Surrogate-model predictions

Calculations on Sr on Hf's site next to interstitial Na in monoclinic HfO2 [P21/c] with estimated HSE06 (remark: shallow levels aren't counted) yield a (+/-) thermodynamic transition level above the valence band edge of 1.05 eV.